Machine-learning estimates for real and hypothetical materials.

* RhAg2 (space group Fm-3m), (111) surface: an ML model of the study of adsorption in HSE06+D4 (starting from r2SCAN's structures) E_ads of CO (HSE06+D4) -2.13 eV
* TeGeO₄ (space group Ima2): ML-DFT (r2SCAN) formation energy from the elements -1.35 eV atom⁻¹
* Ga₂Ti₆AsSe₆ (space group C2): ML-DFT (r2SCAN) G 50 GPa
* CaRe2O8 (space group P-3m1), (10-12) surface: ML-r2SCAN+rVV10 ionisation energy 8.54 eV
* Fm-3m Rb₂TeCl₆ (100)/C2/c Nb₂O₅ (001) stack, fit 2: ML-r2SCAN+rVV10 with HSE06 band edges valence band lineup (Rb₂TeCl₆ measured from Nb₂O₅) 1.86 eV
* Hf₈Sc₇SrN₁₆ (space group R-3m): ML-DFT (r2SCAN) G 174 GPa
* Ba6LaScAg4Au3 (space group P3): ML-DFT (r2SCAN) bulk modulus B 26.8 GPa
* LaGaO3/La0.5Y0.5Al0.25Sc0.75O3 on NdGaO3(001): an ML model of a dielectric-dependent hybrid with spin–orbit coupling (remark: this method failed a lab check) conduction band lineup (La₀.₅Y₀.₅Al₀.₂₅Sc₀.₇₅O₃ measured from LaGaO₃) 0.73 eV
* junction between AgNbO₃ and LaScO₃ grown on PrScO₃(001): an ML model of a dielectric-dependent hybrid with spin–orbit coupling (remark: this method failed a lab check) conduction band lineup (LaScO₃ measured from AgNbO₃) 3.11 eV
* RaLi₄As₂ (space group P2₁/m): ML-DFT (r2SCAN) electron band mass 0.41 m_e
* NiGa₃ (space group Cmce), Ga–Ni antisite pair, charge: 0: ML-DFT (r2SCAN) total energy change on exchanging the positions of two nearby atoms 1.27 eV
* Bi₂CdMg₂Ac₄O₁₄ (space group P2): ML-r2SCANh formation energy from the elements -2.56 eV atom⁻¹
* SnSe monolayer on a TaC (100) electrode: ML-r2SCAN+rVV10 with HSE06 band edges (remark: this method failed a lab check) ΦBn 0.36 eV
* IrYPb₂O₆ (space group C2/m): ML-DFT (r2SCAN) formation energy from the elements -1.74 eV atom⁻¹
* C₈H₇NdO₉ (space group P-1): ML-hybrid DFT (HSE06) high-frequency dielectric constant ε∞ 2.76
* Sb2SeS2 (space group R-3m): ML-G0W0 with spin-orbit coupling predicted energy band gap 0.71 eV
* amorphous Sr45Si42La13 oxide: an ML model of a learned potential mass density 4.02 g/cc
* MgLa₂Ge₂ (space group Immm): ML-DFT (r2SCAN) formation energy from the elements -0.79 eV atom⁻¹
* C2/c Pd₅B₂ (201) on a F-43m AlSb (100) substrate: ML-r2SCAN+rVV10 (remark: this method failed a lab check) work of interfacial separation 2.41 J/m²
* Fm-3m Au (110) on a Pm-3m Ti₃InN (111) substrate: ML-r2SCAN+rVV10 (remark: this method failed a lab check) work of interfacial separation 3.62 J/m²
* Zn3Ga2NiPt3Cl26 (space group P1): ML-r2SCAN+U predicted energy band gap 2.00 eV
* Sn₂Ga₂La₆Te₅ (space group R-3m): ML-DFT (r2SCAN) bulk modulus B 50.1 GPa
* SnPdCu(30-31) surface (space group P6₃/mmc): ML-DFT (r2SCAN) γ_surf 0.89 J/m²
* K2YHgPbF9 (space group Fm-3m): ML-DFT (r2SCAN) electron band mass 1.02 m_e
* AuKTe (space group P-3): ML-DFT (r2SCAN) (remark: without LO-TO splitting) ω_max(Γ) 162 cm^-1
* Ir₃Si₂Bi (space group Cmce): ML-DFT (r2SCAN) G 71 GPa
* AuRbS₂ (space group P4/mbm): ML-r2SCAN+rVV10 mh 1.41 m_e
* amorphous Hf78Al13La9 oxide: ML-r2SCAN+rVV10 (remark: a learned potential made the glass) Young's modulus of elasticity 141 GPa
* BeHg₄Se₅ (space group I-4), Br_Se: ML-hybrid DFT (HSE06) (remark: further charges may be stable) transition level ε(0/+) measured from the VBM 0.60 eV
* GaGeSe homobilayer: ML-r2SCAN+rVV10 (remark: this method failed a lab check) interlayer separation energy 0.251 J/m²
* Ho₂BaSi₂S₈ (space group Cc): ML-DFT (r2SCAN) mh 4.9 m_e
* Pt₂CuAl₄Ti₂La₃ (space group C2): ML-DFT (r2SCAN) predicted energy band gap 0.00 eV